Crystal, Functional, Remark, Valence band step from the second layer to the first layer [eV]
junction between PbHf0.25Ti0.75O3 and Ba0.5Pb0.5SnO3 on CaSn0.25Ti0.75O3(001), an ML model of a dielectric-dependent hybrid with spin–orbit coupling, this method failed a lab check, 0.95